Task: estimate the ML-GGA-PBEsol result for Y3Cu4Si2 (C2/m).
Answer: bulk modulus 98 GPa

Q: What does ML-r²SCAN give for the Zr-Ni-Cu compound Zr4Ni3Cu (Pmm2)?
A: The energy of formation is -0.37 eV per atom.